# Neural-network predictions (not simulated directly)

With ML-r2SCAN+rVV10 with HSE06 band edges, we obtain for the Fe(110)–monolayer Sb₂Te₃ interface (remark: this method failed a lab check) an electron Schottky barrier of -0.3 eV.

With ML-HSE06 with spin–orbit coupling, we obtain for InₓGa₁₋ₓAs (x = 0.25)/AlAs, pseudomorphic on ZnSe(001) (remark: this method failed a lab check) a valence band offset Ev(In₀.₂₅Ga₀.₇₅As) − Ev(AlAs) of 0.7 eV.

With ML-DFT-HSE06, we obtain for tetragonal Cu₂La₂O₅ in P4₂/m a high-frequency dielectric constant of 4.9.

With ML-DFT-r2SCAN, we obtain for Pd/Y site exchange in monoclinic Pd₂Y₅ in C2/c (charge: 0) a swap energy ΔE_swap for two nearby atoms of 2.5 eV.

With ML-r2SCAN+rVV10, we obtain for the (11-1) surface of RuNbO5 in P21/m an IP of 7.1 eV.

With ML-r2SCAN+rVV10, we obtain for a Sb(0001)/zircon-structured ZrSiO₄(100) stack (remark: this method failed a lab check) a work of separation (WoS) of 0.3 J/m2.

Calculations on cubic BeSe (beryllium selenide) in F4̄3m with ML-r2SCAN, averaged at 300 K, over all directions yield an avg. mh* of 0.6 m0.

Calculations on tetragonal Ga₂GeP₄Zn in I4̄2m with ML-DFT-HSE06 yield a predicted band gap of 2.0 eV.